Output of a DFT surrogate:

At the ML-r2SCAN+rVV10 level, the interface between Pb(001) and TaC(110) (rock salt type) (remark: this method failed a lab check) shows a reversible work per unit area to separate the interface into two free surfaces of 2.02 J/m^2.